ML-r²SCAN+rVV10 with HSE06 band edges predicts that a Nb(110) contact to ML GaS (remark: this method failed a lab check) has an electron barrier height of 1.5 eV.

ML-r²SCAN+rVV10 with HSE06 band edges predicts that an Ir(100) contact to ML BiOCl (remark: this method failed a lab check) has an electron barrier height of 0.0 eV.

ML-r²SCAN+rVV10 with HSE06 band edges gives a Ru(11-20) contact to ML arsenene (remark: this method failed a lab check) an electron barrier height of 1.1 eV.

ML-r²SCAN+rVV10 with HSE06 band edges gives a Ti(11-20) contact to ML SnSe2 (remark: this method failed a lab check) an electron barrier height of 0.2 eV.

ML-r²SCAN+rVV10 with HSE06 band edges predicts that a ZrTe2 contact to ML h-BN (remark: this method failed a lab check) has an electron barrier height of 3.9 eV.

ML-r²SCAN+rVV10 with HSE06 band edges predicts that a TiSe2 contact to ML PbI2 (remark: this method failed a lab check) has an electron barrier height of 1.3 eV.

ML-r²SCAN+rVV10 with HSE06 band edges predicts that a 1T-TaS2 contact to ML GaSe (remark: this method failed a lab check) has an electron barrier height of 1.8 eV.

ML-r²SCAN+rVV10 with HSE06 band edges gives an Y(0001) contact to ML MoS2 (remark: this method failed a lab check) an electron barrier height of 0.5 eV.

ML-r²SCAN+rVV10 with HSE06 band edges gives a Pt3Sn(111) contact to ML ZrSe2 (remark: this method failed a lab check) an electron barrier height of 0.3 eV.

ML-r²SCAN+rVV10 with HSE06 band edges predicts that a TiN(100) contact to ML ZrS3 (remark: this method failed a lab check) has an electron barrier height of 0.2 eV.

ML-r²SCAN+rVV10 with HSE06 band edges gives monolayer h-BN on AuIn2(111) (remark: this method failed a lab check) an electron barrier height of 2.7 eV.

ML-r²SCAN+rVV10 with HSE06 band edges predicts that a RuO2(110) contact to ML MoSe2 (remark: this method failed a lab check) has an electron barrier height of 1.4 eV.

ML-r²SCAN+rVV10 with HSE06 band edges predicts that a Re(10-10) contact to ML antimonene (remark: this method failed a lab check) has an electron barrier height of 1.0 eV.

ML-r²SCAN+rVV10 with HSE06 band edges predicts that a PdBi2 contact to ML ZrNCl (remark: this method failed a lab check) has an electron barrier height of 0.1 eV.

ML-r²SCAN+rVV10 with HSE06 band edges gives a Pb(100) contact to ML ZrS3 (remark: this method failed a lab check) an electron barrier height of 0.1 eV.

ML-r²SCAN+rVV10 with HSE06 band edges predicts that monolayer BiOBr on Rh(100) (remark: this method failed a lab check) has an electron barrier height of -0.4 eV.

ML-r²SCAN+rVV10 with HSE06 band edges gives a Cr(100) contact to ML MoS2 (remark: this method failed a lab check) an electron barrier height of 1.0 eV.

ML-r²SCAN+rVV10 with HSE06 band edges predicts that monolayer arsenene on AuAl2(111) (remark: this method failed a lab check) has an electron barrier height of 0.6 eV.

ML-r²SCAN+rVV10 with HSE06 band edges gives a PdBi2 contact to ML ZrS3 (remark: this method failed a lab check) an electron barrier height of 0.1 eV.

ML-r²SCAN+rVV10 with HSE06 band edges gives an Ir(111) contact to ML ZrSe2 (remark: this method failed a lab check) an electron barrier height of 0.5 eV.

ML-r²SCAN+rVV10 with HSE06 band edges predicts that a Hf(0001) contact to ML h-BN (remark: this method failed a lab check) has an electron barrier height of 2.0 eV.

ML-r²SCAN+rVV10 with HSE06 band edges gives monolayer HfS2 on Sn(100) (remark: this method failed a lab check) an electron barrier height of 0.3 eV.

ML-r²SCAN+rVV10 with HSE06 band edges gives a Rh(100) contact to ML phosphorene (remark: this method failed a lab check) an electron barrier height of 0.4 eV.

ML-r²SCAN+rVV10 with HSE06 band edges predicts that a Hf(0001) contact to ML GaTe (remark: this method failed a lab check) has an electron barrier height of 0.7 eV.